Values estimated by a neural network for known or invented materials (not first-principles results)

When In on Si's site in Ag6SiO4(SO4) [I41/amd] is calculated with an ML model of the study of a defect (r2SCAN, against HSE06's band edges) (remark: further charges may be stable), the defect formation energy for a midgap Fermi level, minimized over the allowed atomic chemical potentials is 2.40 eV.
We ran ML-r2SCAN+rVV10 on an iridium oxide (101) [P4$_2$/mnm]/silver oxide (110) [Pn$\bar{3}$m] junction (remark: this method failed a lab check) and found that its interfacial work of separation is 1.62 J/m^2.
We ran ML-r2SCAN+U and HSE06 on Fe$_2$Ni$_{14}$Te$_3$O$_{26}$ [P2/m, #10] and found that its static dielectric constant κ is 10.0.
When R-3m KLaTe2(10-11) on R3c LiNbO3(11-20) is calculated with ML-r2SCAN+rVV10 with HSE06 band edges, the valence band offset E$_v$(KLaTe$_2$) − E$_v$(LiNbO$_3$) is 3.48 eV.